Neural-network predictions for materials that may not exist (not calculations).

Compound & Space group & Case & Method & Remark & Result \\
\hline
Cu3Ag3Al & P63/m & (12-31) surface & ML-r²SCAN+rVV10 & - & surface formation energy 1.47 J/m2 \\
ScNi deposited on H-terminated diamond (111) & - & - & ML-r²SCAN with HSE06 band edges & this method failed a lab check & n-SBH 3.98 eV \\
tetragonal Zr$_9$Se$_2$ (zirconium selenide) & I4$_1$/amd & neutral zirconium vacancy, Zr-rich & ML-DFT-r2SCAN & - & defect formation enthalpy ΔH$_f$ 1.63 eV \\
rhombohedral BaTiO$_3$ (11-20)/tetragonal LaCuOS (101) heterostructure & - & - & ML-r²SCAN+rVV10 with HSE06 band edges & - & valence-band edge of BaTiO$_3$ above that of LaCuOS -2.63 eV \\
Fe5CoGa2 & P4/mmm & (110) surface & ML-DFT-r2SCAN & - & NH$_3$ adsorption energy (r2SCAN) -0.84 eV \\
monolayer PtSe2 on Ru(10-11) & - & - & ML-r²SCAN+rVV10 with HSE06 band edges & this method failed a lab check & n-SBH 1.23 eV \\
Mn1 O4 P1 Tl1 & I-4 & at a temperature of 300 K & ML-DFT-r2SCAN & - & monoisotopic lattice thermal conductivity 0.79 W/(m K) \\
monoclinic SrMgFeN$_2$ (strontium magnesium iron nitride) & C2/m & - & ML-DFT-HSE06 & - & electronic contribution to the dielectric constant 6.12 \\